Output of a DFT surrogate for materials that may not exist (not calculations):

Y2ZnS4 thiospinel was studied in ML-r2SCANh, where its electronic dielectric constant equals 5.46.

LiNbO3 (C2/c) was studied in ML-DFT-r2SCAN, where its r2SCAN-calculated ε_inf equals 3.89.

Within ML-DFT-HSE06, aluminum metaborate (AlB3O6) (P6_3/mmc, no. 194) is found to have an electronic dielectric constant of 2.36.

Ga2GeO4 (Pnma, no. 62) was studied in ML-r2SCAN+U and HSE06, where its electronic dielectric constant equals 3.99.

Within ML-DFT-HSE06, KPoBr5 (Pbcm, no. 57) is found to have an electronic dielectric constant of 4.10.

MnCaBaO4 (I4mm, no. 107) was studied in ML-r2SCAN+U and HSE06, where its electronic dielectric constant equals 5.26.

Within ML-DFT-HSE06, FeAlTeO6 (I4cm) is found to have an electronic dielectric constant of 4.21.

Li2AlBSe4 (Cm) was studied in ML-DFT-r2SCAN, where its r2SCAN-calculated ε_inf equals 5.08.

Within ML-DFT-HSE06, GaSc2F5 (C2/c, no. 15) is found to have an electronic dielectric constant of 3.22.

MnLiSi2O6 (C2/c, no. 15) was studied in ML-r2SCAN and HSE06, where its electronic dielectric constant equals 3.22.

V4Mn2Ca3O14 (C2/c, no. 15) was studied in ML-DFT-HSE06, where its electronic dielectric constant equals 4.20.

lithium cyanamide (Li2CN2) (I4/mmm, no. 139) was studied in ML-DFT-r2SCAN, where its r2SCAN-calculated ε_inf equals 2.64.